La2MnGa4Cu2Bi8 (R-3, No. 148) / ML-DFT-r2SCAN / elastic stiffness C11 82 GPa
La2Y5Au12 (R-3m) / ML-DFT-r2SCAN / volume-normalized absorption cross section of a small nanosphere in water (700–1350 nm) 5.34 μm²/μm³
NbZn9WAu (Pnnm) / ML-DFT-r2SCAN / reflectivity (450 nm) 52.5 %
Sc2NbCo2 (Immm) / ML-DFT-r2SCAN / elastic stiffness C33 170 GPa
CuMn5Se8 (F-43m, No. 216) / ML-DFT-r2SCAN / estimated band gap including spin-orbit coupling 0.00 eV
Ti20Ge9As3O4 (P21, No. 4) / ML-DFT-r2SCAN / real part of the relative permittivity at 633 nm 3.3
Ba2CdTi3S9 (Cmm2, No. 35), (110)-oriented surface / ML-DFT-r2SCAN / estimated surface band gap 0.83 eV
PbSc2Te4 (P2/m, No. 10) / ML-DFT-r2SCAN / estimated band gap including spin-orbit coupling 0.39 eV